Estimates, from a fitted model

In what follows, the ML-estimated melting temperature of Zr2Al5 is taken as 1699 K.